Estimated by a model fitted to DFT

Task: estimate the ML-HSE06 result for the H<sub>i</sub>-Ti<sub>Hf</sub> complex in monoclinic hafnia (P2<sub>1</sub>/c).
Answer: E<sub>bind</sub> for Ti<sub>Hf</sub> (q = 0) + H<sub>i</sub> (q = +1) ⇌ (Ti<sub>Hf</sub>-H<sub>i</sub>) (q = +1) (isolated defects minus complex) 0.2 eV

Task: estimate the surrogate HSE06 result for B on Si's site next to N on Si's site in 3C-SiC (F-43m).
Answer: E<sub>bind</sub> for Fermi level at the conduction band minimum (isolated defects minus complex) 0.46 eV

Q: What does estimated HSE06 give for the P<sub>O</sub>-Ga<sub>Al</sub> complex in α-aluminum oxide (R-3c)?
A: The E<sub>bind</sub> for neutral defects (isolated defects minus complex) is 0.37 eV.

Task: estimate the ML-HSE06 result for the Co<sub>i</sub>-F<sub>N</sub> complex in gallium(III) nitride (GaN).
Answer: E<sub>bind</sub> for Fermi level at the valence band maximum (isolated defects minus complex) -1.94 eV